Estimated by a model fitted to DFT

Task: estimate the ML-estimated r2SCAN result for Pd atom at an interstitial site in the 0 charge state in TiO2 (anatase).
Answer: migration barrier 0.94 eV

Q: What does estimated HSE06 give for C-site As with an adjacent C vacancy, q = 0 in SiC [P63mc] (4H)?
A: The migration barrier is 4.15 eV.

Q: What does ML-predicted r2SCAN give for Mn atom at an interstitial site, q = +4 in In2O3 [Ia-3] (bixbyite)?
A: The migration enthalpy is 1.33 eV.

Task: estimate the estimated r2SCAN result for N migration by the interstitial mechanism in ZnTe [F-43m] (zinc-blende, charge -3).
Answer: diffusion barrier 1.25 eV

Q: What does ML-predicted r2SCAN meta-GGA give for interstitial vanadium diffusion in tungsten diselenide [P6_3/mmc] (bulk 2H, q=+2)?
A: The migration barrier is 1.48 eV.

Q: What does ML-predicted HSE06 give for interstitial Cl atoms, q = +1 in hexagonal La2O3?
A: The migration barrier is 1.18 eV.

Task: estimate the ML-estimated r2SCAN result for vacancy-assisted Sb on Ru sites (with V_Ru) in Ru (hcp).
Answer: activation energy for migration 2.44 eV

Task: estimate the ML-estimated r2SCAN result for mobile interstitial Br in the -1 charge state in SiO2 [P3221] (α-quartz).
Answer: migration barrier 0.25 eV

Q: What does ML-predicted HSE06 give for Ru migration by the interstitial mechanism in Cu2O [Pn-3m] (cuprite, charge +2)?
A: The migration enthalpy is 1.09 eV.

Q: What does ML-estimated r2SCAN give for Si substituting O and migrating via a O vacancy, q = -2 in ZrO2 [P21/c] (monoclinic)?
A: The migration energy is 3.13 eV.

Task: estimate the estimated r2SCAN result for Ta on interstitial sites, q = +3 in SrTiO3 [I4/mcm] (tetragonal).
Answer: long-range migration barrier 2.39 eV

Q: What does surrogate r2SCAN give for Bi on Ta moving with a neighbouring V_Ta in TaC [Fm-3m] (rock-salt)?
A: The migration barrier is 5.11 eV.

Q: What does surrogate HSE06 give for migration of interstitial He in AlN [P63mc] (wurtzite, charge +2)?
A: The rate-limiting migration barrier is 1.95 eV.

Task: estimate the ML-estimated r2SCAN result for Ge hopping via vacancies in CdTe [F-43m] (zinc-blende, on Cd's site, paired with a vacancy of Cd, charge -2).
Answer: rate-limiting migration barrier 1.58 eV

Task: estimate the estimated r2SCAN result for Sn_i(0) in bulk 2H-WS2.
Answer: hopping barrier for long-range diffusion 1.13 eV

Q: What does ML-r2SCAN give for Sc atom at an interstitial site [+1] in Si [Fd-3m] (diamond-cubic)?
A: The migration energy is 1.59 eV.

Q: What does estimated r2SCAN give for the Ga_Ir–V_Ir complex in Ir (fcc)?
A: The kinetic barrier to long-range diffusion is 2.34 eV.

Q: What does ML-estimated r2SCAN give for Pd migration by the interstitial mechanism in BeO [P63mc] (wurtzite, charge 0)?
A: The rate-limiting migration barrier is 0.63 eV.

Q: What does ML-r2SCAN give for C-site H with an adjacent C vacancy, q = +1 in C [Fd-3m] (diamond-cubic)?
A: The migration barrier is 4.12 eV.

Q: What does ML-r2SCAN give for Co-site Li with an adjacent Co vacancy in Co (hcp)?
A: The long-range migration barrier is 0.85 eV.

Task: estimate the estimated r2SCAN result for P_Al–V_Al pair in the -1 charge state in θ-Al2O3.
Answer: migration barrier 3.57 eV

Task: estimate the ML-HSE06 result for interstitial Zr [+2] in YOF [R-3m] (rhombohedral).
Answer: rate-limiting migration barrier 1.76 eV

Task: estimate the ML-r2SCAN result for As_O bound to a nearest-neighbour O vacancy, q = -1 in Ga2O3 (β-phase).
Answer: migration barrier 3.68 eV

Q: What does surrogate r2SCAN give for Se_Ge with a neighbouring V_Ge [+1] in germanium?
A: The migration barrier is 1.41 eV.

Q: What does ML-r2SCAN give for interstitial N in the +3 charge state in YF3 (orthorhombic)?
A: The energy barrier for diffusion (excluding formation) is 1.01 eV.

Q: What does surrogate r2SCAN give for migration of interstitial S in GaP [F-43m] (zinc-blende, charge +2)?
A: The migration barrier is 1.51 eV.

Task: estimate the ML-predicted r2SCAN result for the +1 state of Zr_i in GaSb [F-43m] (zinc-blende).
Answer: migration barrier 1.54 eV

Q: What does estimated HSE06 give for Sn on interstitial sites in the +4 charge state in Y3Al5O12 (garnet)?
A: The migration barrier is 1.62 eV.

Q: What does ML-r2SCAN give for P-site Cl with an adjacent P vacancy in charge state -1 in InP (zinc-blende)?
A: The migration energy is 2.31 eV.

Task: estimate the ML-r2SCAN result for S on the O site paired with a O vacancy with charge 0 in rutile GeO2.
Answer: migration barrier 3.62 eV

Task: estimate the estimated DFT (r2SCAN) result for interstitial vanadium diffusion in ordered zincblende Si0.5Ge0.5 (charge state +2).
Answer: migration barrier 1.45 eV

Task: estimate the surrogate r2SCAN result for Cu_N with a neighbouring V_N in ZrN [Fm-3m] (rock-salt).
Answer: migration barrier 3.68 eV